Surrogate-model predictions

Within ML-estimated r2SCAN+rVV10, the V2C(110)/OsP2(010) interface (remark: this method failed a lab check: work of separation) is found to have a separation work of 4.45 J/m2. Within ML-estimated r2SCAN+rVV10, P4/nmm LaCuOSe(102) on Pm-3m SrTiO3(100) is found to have a separation work of 1.4 J/m2.